Surrogate-model predictions

* 4H-SiC (P63mc), In on Si's site next to Mg on Si's site: ML-estimated HSE06 binding energy (positive if they attract) (In_Si(0) + Mg_Si(+1) → In_Si–Mg_Si(+1)) 0.15 eV